| crystal | space group | system | theory | remark | result |
|---|---|---|---|---|---|
| AuKS2 | P2_1/c | - | ML-HSE06 | - | cell volume per atom 26.2 Å3/atom |
| Ba7Co2O16SrTa2 | Cmmm | - | ML-r2SCAN+U | - | largest sphere-integrated spin magnetisation 2.79 μ_B |
| PbUO4 | C2/m | - | ML-r2SCAN shifted to the HSE06 gap | - | real part of the complex refractive index at 589 nm 2.46 |
| LiBi5Zn2 | Pbam | neutral Zn vacancy | ML-r2SCAN | - | total magnetic moment change ΔM upon vacancy formation 0.000 μ_B |
| PtGaSb | C2/m | - | ML-r2SCAN | - | minimum plasma frequency 3.88 eV |
| Ge3S6Y2 | R-3m | - | ML-r2SCAN+rVV10 | - | universal anisotropy 2.01 |
| OSr | P6_3/mmc | N incorporated on the O sublattice (NO) | ML-HSE06 | further charges may be stable | (0/−1) defect level below the bottom of the conduction band 2.12 eV |
| Ca6O8Pt | Fm-3m | at 300 K | ML-r2SCAN | - | median MFP of heat-carrying phonons 67 nm |